A fitted model's guesses for materials that may not exist (not first-principles results):

ML-r²SCAN+rVV10 run on amorphous Fe29K28Si22Al21 oxynitride with 50% N (remark: a learned potential made the glass) finished: elastic modulus = 82 GPa
ML-DFT-r2SCAN run on Li2Pu4Sb3N3 in Immm finished: plasma energy ħω_p = 1.14 eV
ML-HSE06+SOC run on GaAsSb (Sb fraction 0.75)/GaPSb (Sb fraction 0.875) heterojunction on a (001) GaAs0.3125Sb0.6875 substrate (remark: this method failed a lab check) finished: VBO (GaAs0.25Sb0.75 relative to GaP0.125Sb0.875) = -0.06 eV
ML-r²SCAN+rVV10 with HSE06 band edges run on fcc Ag(100)/SiC(110) [F-43m] contact (remark: this method failed a lab check) finished: barrier height Φ_Bn = 0.66 eV
ML-HSE06+SOC run on GeSn (Sn fraction 0.125)/SiGe (Ge fraction 0.65625) heterojunction on a (001) Ge substrate (remark: this method failed a lab check) finished: CBO (Si0.34375Ge0.65625 relative to Ge0.875Sn0.125) = -0.10 eV
ML-r²SCAN+rVV10 run on amorphous Hf71Ca29 oxide (remark: a learned potential made the glass) finished: formation energy per atom = -3.66 eV/atom
ML-r²SCAN+rVV10 run on Cs2PdICl5 in P2_1/m finished: estimated E_g = 0.71 eV
ML-HSE06+SOC run on ZnCdSe (Zn fraction 0.6875)/ZnSSe (Se fraction 0.75) heterojunction on a (001) GaAs substrate (remark: this method failed a lab check) finished: VBO (Zn0.6875Cd0.3125Se relative to ZnS0.25Se0.75) = 0.17 eV
ML-r²SCAN+rVV10 run on trigonal Ge2Sb2Te5(0001) deposited on tetragonal Zr5Te4(110) (remark: this method failed a lab check) finished: work of interfacial separation = 0.59 J/m^2
ML-DFT-r2SCAN run on Mn in I-43m, ruthenium dissolved at low concentration finished: dissolution energy from the elemental solute = -0.70 eV
an ML model of a dielectric-dependent hybrid+SOC run on Ba0.5Ca0.5Zr0.5Hf0.5O3/NaTa0.5Nb0.5O3 heterojunction on a (001) KTaO3 substrate (remark: this method failed a lab check) finished: VBO (Ba0.5Ca0.5Zr0.5Hf0.5O3 relative to NaTa0.5Nb0.5O3) = -0.39 eV
ML-r²SCAN+rVV10 with HSE06 band edges run on tetragonal TaO2(100)/monoclinic MgGeO3(110) contact (remark: this method failed a lab check) finished: barrier height Φ_Bn = 0.27 eV
ML-DFT-r2SCAN run on Ba3Ta6Ti4O26 in P2_1/c, temp. 300 K finished: lattice thermal conductivity without isotope scattering = 2.19 W/mK
ML-HSE06+SOC run on InGaAs (In fraction 0.875)/AlP heterojunction on a (001) InP substrate (remark: this method failed a lab check) finished: CBO (AlP relative to In0.875Ga0.125As) = 0.42 eV
ML-DFT-HSE06 run on C12H14CuN4O4 in Fdd2 finished: estimated E_g = 3.86 eV
an ML model of a dielectric-dependent hybrid+SOC run on β-(Al0.75In0.25)2O3/β-Al1.25In0.25Ga0.5O3 heterojunction on a (010) β-Al0.75Ga1.25O3 substrate (remark: this method failed a lab check) finished: VBO (β-Al1.5In0.5O3 relative to β-Al1.25In0.25Ga0.5O3) = -0.07 eV
ML-r²SCAN+rVV10 run on Si2As4PdS10 in Cc, temp. 300 K finished: lattice thermal conductivity without isotope scattering = 1.00 W/mK
ML-DFT-r2SCAN run on amorphous As59La20Mg11Ti10 oxynitride with 14% N (remark: a learned potential made the glass) finished: formation energy per atom = -2.29 eV/atom
ML-DFT-r2SCAN run on RbTb2CuSe4 in Cmcm finished: effective mass of electrons = 0.60 m_e
ML-r²SCAN+U run on NiTeO4(011) slab in Cmcm, from the bulk band edges finished: E_vac − E_VBM = 8.12 eV
ML-r²SCAN+rVV10 with HSE06 band edges run on K(110) on top of LiF(001) (rock salt type) finished: barrier height Φ_Bn = 4.22 eV
ML-r²SCAN+rVV10 run on orthorhombic Ag3Sn(001) deposited on orthorhombic BaMgF4(010) (remark: this method failed a lab check) finished: work of interfacial separation = 0.38 J/m^2
ML-DFT-HSE06 run on MnCrSeO6 in P2_12_12 finished: estimated E_g = 2.82 eV
ML-DFT-HSE06 run on glassy Ge40Se30Si23Te7 (remark: a learned potential made the glass) finished: estimated electronic gap not counting tail states = 1.68 eV